Learned estimates of DFT results for real and hypothetical materials (not simulated directly)

Im-3m Cr (100) contact on Cmc21 BaZnF4 (010) by ML-r2SCAN+rVV10 with HSE06 band edges (remark: this method failed a lab check) -> electron barrier 0.80 eV
CaH3IO6 in P-1 by ML-r2SCAN+rVV10 -> shear modulus 23.1 GPa